ML estimates (not first-principles results).

Formula; Symmetry; System; Functional; Remark; Result
Hf0.93Nb0.07O2.04 glass; -; -; ML-r²SCAN; a learned potential made the glass; static dielectric constant 19.7
Th49InSnRu21; P2/m; ruthenium diffusion via vacancies, path: the easiest; ML-r2SCAN on a learned potential's paths; -; migration barrier 1.94 eV
β-ytterbium borate; -; -; ML-r2SCAN+U; -; mean electron effective mass 25.9 electron masses
falottaite (MnC2O4·3H2O); -; neutral oxygen monovacancy (V_O), μ_O at the O-rich limit; ML-r²SCAN; -; formation energy 3.29 eV
Ti9Cr7O24; P-4; -; ML-r2SCAN+U; -; hole mass 13.3 m_e
Mg2TiZnB8; P6/mmm; -; ML-PBEsol; -; resistivity at 300 K 9.8 μΩ cm
In4Zn3Al2; R-3m; -; ML-r²SCAN; -; resistivity at 300 K 9.9 μΩ cm
ScTiNbO6; Pna21; -; ML-r2SCAN+U; -; formation energy -3.39 eV per atom
P-3m1 NiTe2(0001) on I4/mmm Li2CN2(213); -; -; ML-r2SCAN+rVV10 with HSE06 band edges; this method failed a lab check; electron barrier 3.73 eV
Y14Mg3Ga3Ag10Sn4; Pm; -; ML-r²SCAN; -; formation energy -0.51 eV per atom
CsBiMn4Te3; Amm2; -; ML-r2SCAN+rVV10; -; mean electron effective mass 1.80 electron masses
Fe6SbIO14F2; C2/m; -; ML-r²SCAN; -; estimated band gap 0.72 eV
LiPdGaF6; P-31c; -; ML-HSE06; -; estimated band gap 4.45 eV
(10-1)-oriented Zr3SiAg6S6O9 surface; P1; -; ML-r²SCAN; -; ionization potential 5.33 eV
RuO2 (110)–single-layer WSe2 interface; -; -; ML-r2SCAN+rVV10 with HSE06 band edges; this method failed a lab check; electron barrier 1.63 eV
amorphous 86.2HfO2–6.4Ga2O3–7.4WO3 (mol%); -; -; ML-r2SCAN with HSE06's shift; "a learned potential made the glass; this method failed a lab check"; estimated Tauc gap 4.42 eV
Zn0.375Hg0.625Te/InSb, coherently strained to (110)-oriented CdSe0.6875Te0.3125; -; -; ML-HSE06 + SOC; this method failed a lab check; electron barrier from the first layer into the second 0.23 eV
ScVCl6; C2/c; -; ML-HSE06; -; estimated band gap 2.93 eV
MgAs2; I4122; silicon-on-arsenic substitution (Si_As); ML-r2SCAN with HSE06 band edges; further charges may be stable; transition level above valence band (0/-1) 0.61 eV
Ge2SiS4; Pnma; antisite germanium on the silicon sublattice (Ge_Si), defect formation energy minimized over growth conditions; ML-r2SCAN with HSE06 band edges; further charges may be stable; formation energy with Fermi level in mid gap 0.20 eV
AlCoTePb2WO10; P-1; -; ML-r2SCAN+U; -; estimated band gap 2.45 eV
PdSiTe4; Cmc21; -; ML-r²SCAN; -; bulk modulus 27.6 GPa
AlBe on amorphous ZrO2; -; -; ML-r²SCAN; "a learned potential made the glass; this method failed a lab check"; effective work function 3.66 eV
IrGa/CdS (10-10) stack; -; -; ML-r²SCAN; -; interface energy 0.75 J/m²
trigonal Rb2PtC2 (10-10)/orthorhombic V2B3 (010); -; -; ML-r2SCAN+rVV10; this method failed a lab check; work of separation 0.99 J/m²
R3m MoS2(0001) on I-42d AgAlS2(101); -; -; ML-r2SCAN+rVV10 with HSE06 band edges; -; valence offset (film less substrate) 0.53 eV
Zn2TaN3; P63mc; -; ML-r²SCAN; -; formation energy -0.64 eV per atom
lanthanum phosphate (LaPO4); I-4; temperature: 300; ML-r²SCAN; -; mean lattice thermal conductivity with one isotope of each element at 300 K by the Boltzmann equation in r2SCAN 4.4 W/(m K)
(112)-oriented BiAuSc2O6 surface; Cm; -; ML-r²SCAN; -; ionization potential 6.09 eV
Ag3AsSe4; I-42m; (105) surface, from the bulk band edges; ML-r²SCAN; -; ionization potential 5.48 eV
Cu3NbSeS3; R3m; selenium monovacancy (V_Se), defect formation energy minimized over growth conditions; ML-r2SCAN+rVV10 with HSE06 band edges; further charges may be stable; formation energy with Fermi level in mid gap 3.07 eV
ScAl3P4; P-43m; Sc migration by the interstitial mechanism, charge: 3, path: the easiest; ML-HSE06 on a learned potential's paths; -; migration barrier 1.27 eV